Approximate values from a learned model (not first-principles results)

Q: What does ML-DFT-r2SCAN give for Na4Sr2Mg4NpGe2N10 (C2/m)?
A: The isotope-pure κ_ph at T = 300 K, averaged over directions (BTE, r2SCAN) is 4.6 W/(m K).

Task: estimate the ML-DFT-r2SCAN result for ZnGa2SnP4 (P-42m, #111) (temperature: 300).
Answer: isotope-pure κ_ph at T = 300 K, averaged over directions (BTE, r2SCAN) 64 W/(m K)

Q: What does ML-r2SCAN+rVV10 give for Tl2BiSbTe4 (P-43m, #215) (temperature: 300)?
A: The isotope-pure κ_ph at T = 300 K, averaged over directions (BTE, r2SCAN) is 0.48 W/(m K).

Task: estimate the ML-r2SCAN+rVV10 result for CaLuCuSeS2 (Cmcm, #63) (temperature: 300 K).
Answer: isotope-pure lattice thermal conductivity (LTC) 2.60 W/(m K)

Q: What does ML-DFT-r2SCAN give for GaF3 (C2)?
A: The isotope-pure κ_ph at T = 300 K, averaged over directions (BTE, r2SCAN) is 7.0 W/(m K).

Task: estimate the ML-DFT-r2SCAN result for MgAl4SiP6 (I212121, #24).
Answer: isotope-pure κ_ph at T = 300 K, averaged over directions (BTE, r2SCAN) 43 W/(m K)

Q: What does ML-DFT-r2SCAN give for AlBi2O4Cl (P1, #1) (temperature: 300 K)?
A: The isotope-pure lattice thermal conductivity (LTC) is 2.56 W/(m K).

Task: estimate the ML-r2SCAN+rVV10 result for GaS (gallium monosulfide) (P63/mmc, #194) (temperature: 300 K).
Answer: isotope-pure lattice thermal conductivity (LTC) 29.6 W/(m K)

Task: estimate the ML-DFT-r2SCAN result for Na2GeTeSe2 (Imm2).
Answer: isotope-pure κ_ph at T = 300 K, averaged over directions (BTE, r2SCAN) 0.85 W/(m K)

Task: estimate the ML-DFT-r2SCAN result for Sr5(O2)(AsO4)3 (P63/m, #176) (temperature: 300 K).
Answer: isotope-pure lattice thermal conductivity (LTC) 1.18 W/(m K)

Q: What does ML-DFT-r2SCAN give for Ca2HgO2Cl2 (C2/m, #12) (temperature: 300 K)?
A: The isotope-pure lattice thermal conductivity (LTC) is 2.33 W/(m K).

Task: estimate the ML-DFT-r2SCAN result for MgBa2ZnTe4 (Imma).
Answer: isotope-pure κ_ph at T = 300 K, averaged over directions (BTE, r2SCAN) 0.67 W/(m K)

Task: estimate the ML-r2SCAN+U result for FeBTe3 (R-3c, #167) (temperature: 300 K).
Answer: isotope-pure lattice thermal conductivity (LTC) 6.7 W/(m K)

Q: What does ML-r2SCAN+U give for Ga2TeSeO6F2 (R3m, #160) (temperature: 300 K)?
A: The isotope-pure lattice thermal conductivity (LTC) is 2.95 W/(m K).

Q: What does ML-r2SCAN+rVV10 give for Gd2ZrCl2O4 (P21, #4) (temperature: 300 K)?
A: The isotope-pure lattice thermal conductivity (LTC) is 3.02 W/(m K).

Task: estimate the ML-r2SCAN+rVV10 result for Ba2TaSbP2 (Pnma).
Answer: isotope-pure κ_ph at T = 300 K, averaged over directions (BTE, r2SCAN) 2.27 W/(m K)

Task: estimate the ML-r2SCAN+rVV10 result for CdMnGa4S8 (P-4, #81) (temperature: 300).
Answer: isotope-pure κ_ph at T = 300 K, averaged over directions (BTE, r2SCAN) 7.6 W/(m K)

Q: What does ML-DFT-r2SCAN give for Na2CuP2O7 (P21/c, #14) (temperature: 300 K)?
A: The isotope-pure lattice thermal conductivity (LTC) is 1.52 W/(m K).

Q: What does ML-r2SCAN+rVV10 give for Ca3Te2Se (P-3m1, #164) (temperature: 300 K)?
A: The isotope-pure lattice thermal conductivity (LTC) is 6.8 W/(m K).

Task: estimate the ML-DFT-r2SCAN result for Rb2KHfOF5 (I4mm, #107) (temperature: 300 K).
Answer: isotope-pure lattice thermal conductivity (LTC) 0.91 W/(m K)

Q: What does ML-r2SCAN+rVV10 give for Mg2Cd2Te3Se (Cm) (temperature: 300)?
A: The isotope-pure κ_ph at T = 300 K, averaged over directions (BTE, r2SCAN) is 4.0 W/(m K).

Task: estimate the ML-r2SCAN+rVV10 result for N (elemental nitrogen) (Immm, #71).
Answer: isotope-pure κ_ph at T = 300 K, averaged over directions (BTE, r2SCAN) 6.0 W/(m K)

Task: estimate the ML-DFT-r2SCAN result for Tb2(SeO3)3 (P63/m, #176) (temperature: 300 K).
Answer: isotope-pure lattice thermal conductivity (LTC) 1.29 W/(m K)

Q: What does ML-r2SCAN+rVV10 give for Cs4Cd8Te3Se7 (R3, #146) (temperature: 300 K)?
A: The isotope-pure lattice thermal conductivity (LTC) is 0.41 W/(m K).